Surrogate-model predictions

* ZrC(100)/NbGa$_{3}$(001) stack: surrogate r2SCAN+rVV10 separation work 2.4 J/m2
* rhombohedral Al$_{2}$O$_{3}$(01$\bar{1}$2)/MgTi$_{2}$O$_{5}$(001) stack: surrogate r2SCAN+rVV10 separation work 1.9 J/m2
* Cr$_{3}$C(010)/Cr$_{3}$C$_{2}$(001) stack: surrogate r2SCAN+rVV10 separation work 5.9 J/m2
* BaAg$_{5}$(0001)/RuAl(111) stack: surrogate r2SCAN+rVV10 separation work 2.5 J/m2
* P63/mcm Y5Ge3(0001) on Im-3m Li(110): surrogate r2SCAN+rVV10 separation work 1.4 J/m2
* Pm-3m LiTl(110) on F-43m ZnSe(110): surrogate r2SCAN+rVV10 (remark: this method failed a lab check: work of separation) separation work 0.7 J/m2
* NiSb(10$\bar{1}$1)/Ag(111) stack: surrogate r2SCAN+rVV10 separation work 1.9 J/m2
* LaBi(100)/Nb$_{5}$Si$_{3}$(110) stack: surrogate r2SCAN+rVV10 separation work 2 J/m2
* Ni(111)/GaSb(110) stack: surrogate r2SCAN+rVV10 (remark: this method failed a lab check: work of separation) separation work 2.2 J/m2
* NbSi$_{2}$(0001)/CaZn$_{2}$P$_{2}$(0001) stack: surrogate r2SCAN+rVV10 (remark: this method failed a lab check: work of separation) separation work 1.7 J/m2
* Ta$_{2}$N(10$\bar{1}$0)/TlCl(110) stack: surrogate r2SCAN+rVV10 (remark: this method failed a lab check: work of separation) separation work 1.4 J/m2
* Pt(111)/Cu(110) stack: surrogate r2SCAN+rVV10 separation work 4 J/m2
* FeNi(101)/Mo$_{3}$Si(100) stack: surrogate r2SCAN+rVV10 separation work 4.4 J/m2
* Pnma PbBr2(001) on Fm-3m HfO2(111): surrogate r2SCAN+rVV10 separation work 0.4 J/m2
* I4/mcm W2B(001) on C2/m CuAl(001): surrogate r2SCAN+rVV10 separation work 4.6 J/m2
* P6/mmm NdGa2(10-12) on I4/mmm In(001): surrogate r2SCAN+rVV10 separation work 1.7 J/m2